Machine-learning estimates, not calculations

{"compound": "CuAu-type In0.5Ga0.5As", "system": "F–Hf defect pair (F_{As}–Hf_{In}), an ordered alloy", "method": "estimated HSE06", "Eb for neutral pair from neutral constituents (isolated defects minus complex) [eV]": 0.51}
{"compound": "4H-silicon carbide", "system": "C–Co defect pair (C_{i}–Co_{i})", "method": "estimated HSE06", "Eb for C_{i} (q = -1) + Co_{i} (q = 0) ⇌ (C_{i}–Co_{i}) (q = -1) (isolated defects minus complex) [eV]": 2.49}
{"compound": "monoclinic hafnium oxide", "system": "Ca–Na defect pair (Ca_{Hf}–Na_{Hf})", "method": "ML-estimated HSE06", "remark": "shallow levels aren't counted", "acceptor level (0/1-) above Ev [eV]": 0.88}
{"compound": "α-alumina", "space_group": "R-3c, rhombohedral", "system": "Li–H defect pair (Li_{Al}–H_{i})", "method": "estimated HSE06", "remark": "shallow levels aren't counted", "acceptor level (0/1-) below Ec [eV]": 6.96}
{"compound": "tetragonal tin monoxide", "space_group": "P4/nmm, tetragonal", "system": "V_{O}-mediated Te_{O} diffusion, q=+2", "method": "surrogate HSE06", "migration barrier [eV]": 1.98}
{"compound": "bixbyite In2O3", "space_group": "Ia-3", "system": "C on O's site next to P on In's site", "method": "ML-predicted HSE06", "remark": "shallow levels aren't counted", "transition level (4+/2+) above Ev [eV]": 1.87}
{"compound": "B4 zinc oxide", "system": "La–Si defect pair (La_{Zn}–Si_{O})", "method": "ML-HSE06", "remark": "shallow levels aren't counted", "transition level (5+/3+) above Ev [eV]": 0.17}
{"compound": "m-zirconia", "system": "S–Sn defect pair (S_{O}–Sn_{Zr})", "method": "estimated HSE06", "remark": "shallow levels aren't counted", "transition level (6+/4+) above Ev [eV]": 0.86}